Machine-learning estimates, not calculations

Calculations on As on In's site next to Zn on Ga's site in InGaZnO4 [P2/m] (an ordered alloy) with ML-predicted HSE06 yield an E_b ((As_In-Zn_Ga)^{2+} formed from As_In^{2+} + Zn_Ga^{0}, isolated defects minus complex) of 0.22 eV.

Calculations on Cl on Ge's site next to interstitial Li in diamond-cubic Ge [Fd-3m] with surrogate HSE06 yield an E_b (neutral pair from neutral constituents, isolated defects minus complex) of 1.01 eV.

Calculations on a vanadium interstitial defect next to In incorporated on the Ga sublattice in β-gallium sesquioxide with estimated HSE06 yield an E_b (neutral pair from neutral constituents, isolated defects minus complex) of 0.16 eV.

Calculations on Y incorporated on the Zr sublattice next to Cu incorporated on the Zr sublattice (YZr–CuZr) in hafnium zirconate (HfZrO4) [Pc] (chemically ordered alloy) with ML-estimated HSE06 yield an E_b (Fermi level at the host's own trapped hole's level, isolated defects minus complex) of 0.87 eV.